Machine-learning estimates, not calculations

ML-estimated r²SCAN+rVV10 run on Ni₂In₃(0001) (P-3m1) on Sn₂S₃(101) (Pnma) (remark: this method failed a lab check: work of separation) finished: work of separation = 0.75 J/m2
ML-estimated r²SCAN+rVV10 run on R-3m B13C2(01-15) on R-3m PdCoO2(01-12) finished: work of separation = 3.1 J/m2
ML-estimated r²SCAN+rVV10 run on Pnma Pt2Ge3(100) on Immm V3B4(112) finished: work of separation = 3.07 J/m2
ML-estimated r²SCAN+rVV10 run on Pt₂B(10-10) (P6₃/mmc) on HfC(100) (Fm-3m) finished: work of separation = 3.29 J/m2
ML-estimated r²SCAN+rVV10 run on NbSi₂(10-10) (P6₂22) on ZnF₂(110) (P4₂/mnm) (remark: this method failed a lab check: work of separation) finished: work of separation = 1.48 J/m2
ML-estimated r²SCAN+rVV10 run on Fm-3m CoSi2(110) on Cmc21 Gd3GaO6(110) (remark: this method failed a lab check: work of separation) finished: work of separation = 1.17 J/m2
ML-estimated r²SCAN+rVV10 run on Ba₃P₄(010) (Fdd2) on CuPN₂(110) (I-42d) finished: work of separation = 1.27 J/m2
ML-estimated r²SCAN+rVV10 run on CaTi₂O₄(001) (Cmcm) on VB₂(10-12) (P6/mmm) finished: work of separation = 2.32 J/m2
ML-estimated r²SCAN+rVV10 run on Fm-3m Ag(111) on Cmc21 Cs2S3(110) (remark: this method failed a lab check: work of separation) finished: work of separation = 0.42 J/m2
ML-estimated r²SCAN+rVV10 run on P4/mmm TiAl(110) on F-43m TiNiSn(110) (remark: this method failed a lab check: work of separation) finished: work of separation = 3.07 J/m2
ML-estimated r²SCAN+rVV10 run on In₄Se₃(010) (Pnnm) on AgLaOS(102) (P4/nmm) finished: work of separation = 0.54 J/m2
ML-estimated r²SCAN+rVV10 run on NdHg(111) (Pm-3m) on Zr₂N₂S(0001) (P6₃/mmc) (remark: this method failed a lab check: work of separation) finished: work of separation = 1.5 J/m2